Rough figures, taken from calculations and perturbed at random.

Method: approximate r²SCAN (Ansatz, unrelaxed); property: electron SBH shift; structure: P for Si in plane 1 (site 1, with 3 Ge and 1 Si as neighbours) at a contact of amorphous Ti0.50(Si,Ge)0.50 on Si0.5Ge0.5, sample 15; value: -0.50 eV.
For reference, the approximate r²SCAN (VASP, relaxed) electron SBH shift for the Ga-for-Si substitution at plane 3, site 4 (4-fold coordinated by Si) in a-Co₀.₅₀Si₀.₅₀-on-Si contact sample 3 is about 0.4 eV.
Next is the B-for-Si substitution at plane 3, site 4 (4-fold coordinated by Si) in a-Ti₀.₅₀Si₀.₅₀-on-Si contact sample 14, where approximate r²SCAN (VASP, unrelaxed, cells: 4, k points: 2) puts the electron SBH shift at 0.23 eV.
The table lists the approximate HSE06 (VASP, unrelaxed) electron SBH shift for Sn for Si in plane 1 (site 1, with 2 Ge and 2 Si as neighbours) at a contact of amorphous Ti0.33(Si,Ge)0.67 on Si0.5Ge0.5, sample 2 as about -0.10 eV.
[approximate r²SCAN (VASP, relaxed)] The electron SBH shift for an amorphous Ti₀.₅₀(Si,Ge)0.50 contact on Si₀.₅Ge₀.₅ (sample 15) with the Ge atom at site 4 of layer 1 (coordinated to 1 Ti, 1 Ge and 2 Si) replaced by P is -0.43 eV.
System: P_Si in the film at the a-Ti₀.₅₀(Si,Ge)0.50/Si₀.₅Ge₀.₅ interface (sample 6, site 9, neighbors: 4 Ti, 1 Ge, 1 Si); functional: approximate r²SCAN (VASP, relaxed, force limit: 0.01); electron SBH shift: about 0.0 eV.
According to approximate r²SCAN (VASP, relaxed, spin orbit: False), the electron SBH shift for In for Si in plane 1 (site 1, with 4 Si as neighbours) at a contact of amorphous Ti0.50Si0.50 on Si, sample 8 equals 0.09 eV.
Approximate HSE06 + spin-orbit coupling electron SBH shift for Sb for Si in plane 5 (site 1, with 4 Si as neighbours) at a contact of amorphous Mo0.33Si0.67 on Si, sample 2: -1.20 eV.
Within the approximate r²SCAN (Ansatz, unrelaxed, cells: 4, k points: 2) approximation, the electron SBH shift for an amorphous Ti₀.₅₀(Si,Ge)0.50 contact on Si₀.₅Ge₀.₅ (sample 10) with the Ge atom at site 2 of layer 1 (coordinated to 3 Ti, 2 Ge and 1 Si) replaced by Al takes the value 0.23 eV.
We report the approximate r²SCAN (VASP, relaxed) electron SBH shift for an amorphous Ti₀.₅₀Si₀.₅₀ contact on Si (sample 1) with Se at void site 2 of the film, next to 2 Ti and 6 Si atoms as about 0.0 eV.
With approximate r²SCAN (VASP, relaxed), the electron SBH shift for the Ga_Si defect coordinated to 1 Ge and 3 Si at site 1 in plane 1 of Si₀.₅Ge₀.₅/a-Ti₀.₃₃(Si,Ge)0.67 junction sample 3 is 0.4 eV.
Within approximate HSE06 + spin-orbit coupling, the electron SBH shift for a substitutional sulfur impurity at the amorphous-Co₀.₅₀Si₀.₅₀-on-Si contact (sample 2, atomic plane 2, Si site 4, first shell of 1 Co and 4 Si) comes to -0.8 eV.
In the case of the Sb-for-Si substitution at plane 3, site 1 (4-fold coordinated by Si) in a-Co₀.₅₀Si₀.₅₀-on-Si contact sample 2, the electron SBH shift from approximate HSE06 + spin-orbit coupling is about -0.79 eV.
In the case of P for Si in the film (site 1, with 1 Ni and 3 Si as neighbours) at a contact of amorphous Ni0.50Si0.50 on Si, sample 3, the electron SBH shift from approximate HSE06 + spin-orbit coupling is -0.10 eV.
Method: approximate HSE06 + spin-orbit coupling; property: electron SBH shift; structure: Ga for Ge in plane 1 (site 3, with 1 Ti, 2 Ge and 1 Si as neighbours) at a contact of amorphous Ti0.33(Si,Ge)0.67 on Si0.5Ge0.5, sample 2; value: 0.26 eV.
The table lists the approximate HSE06 + spin-orbit coupling electron SBH shift for Al for Si in plane 5 (site 1, with 2 Ge and 2 Si as neighbours) at a contact of amorphous Ti0.50(Si,Ge)0.50 on Si0.5Ge0.5, sample 2 as about 0.90 eV.
The approximate HSE06 + spin-orbit coupling result for the electron SBH shift of S in a void on the film side of the a-Ti₀.₅₀(Si,Ge)0.50/Si₀.₅Ge₀.₅ interface (sample 17, site 3, coordinated by 2 Ti, 2 Ge and 2 Si) is about 0.09 eV.
We report the approximate HSE06 + spin-orbit coupling electron SBH shift for the Ga-on-Si substitution with 7 Ni and 2 Si neighbours in the film of the a-Ni₀.₅₀Si₀.₅₀-on-Si contact (site 10, sample 3) as about 0.0 eV.
